Estimates for ideal, clean interfaces

compound & theory & remark & work of separation [J m⁻²] \\
\hline
Pnma Pt$_2$Ge$_3$(201) on top of Fm$\bar{3}$m Cu(111) & surrogate r2SCAN+rVV10 & - & 2.63 \\
SnO$_2$(101)/RuAl(110) interface & surrogate r2SCAN+rVV10 & this method failed a lab check: a work of adhesion's change between two substrates & 2.68 \\
P$\bar{3}$1c Ti$_6$O(0001) on top of P6$_3$mc CdSe(0001)A & surrogate r2SCAN+rVV10 & this method failed a lab check: work of separation & 2.53 \\
P-62m TaN(11-20) on R-3m LiRhO2(10-14) & surrogate r2SCAN+rVV10 & this method failed a lab check: work of separation & 2.33 \\
Fm-3m ScB12(110) on R-3m CaCN2(01-12) & surrogate r2SCAN+rVV10 & this method failed a lab check: work of separation & 1.43 \\
W$_2$B(101)/CuAu(101) interface & surrogate r2SCAN+rVV10 & this method has passed no lab check, and failed one on pairs that react & 3.55 \\
Im$\bar{3}$m Nb(110) on top of Fm$\bar{3}$m ScB$_{12}$(111) & surrogate r2SCAN+rVV10 & - & 6.98 \\
P6$_2$22 TaGe$_2$(10$\bar{1}$0) on top of Fm$\bar{3}$m Pd(100) & surrogate r2SCAN+rVV10 & - & 4.13 \\
corundum-structured In$_2$O$_3$(11$\bar{2}$0)/Pb(111) interface & surrogate r2SCAN+rVV10 & this method failed a lab check: a work of adhesion's change between two substrates & 0.78 \\
P4/nmm TmOI(001) on top of Cmce Ba$_2$PdF$_6$(100) & surrogate r2SCAN+rVV10 & - & 0.17 \\
Fm$\bar{3}$m Au(111) on top of Fd$\bar{3}$m LiGa(111) & surrogate r2SCAN+rVV10 & - & 1.68 \\
P-421c Pd4S(001) on Fm-3m TaN(100) & surrogate r2SCAN+rVV10 & - & 2.95 \\
P4$_2$/mnm GeO$_2$(100) on top of Pnma GeSe(100) & surrogate r2SCAN+rVV10 & - & 0.32 \\
P6$_3$/mmc Re(10$\bar{1}$0) on top of Fm$\bar{3}$m AcH$_2$(110) & surrogate r2SCAN+rVV10 & - & 1.91 \\
P63/mmc Tc(0001) on P4/mmm MnPt(001) & surrogate r2SCAN+rVV10 & - & 4.52 \\
P6/mmm NdGa$_2$(0001) on top of P6/mmm YSi$_2$(10$\bar{1}$1) & surrogate r2SCAN+rVV10 & - & 2.25 \\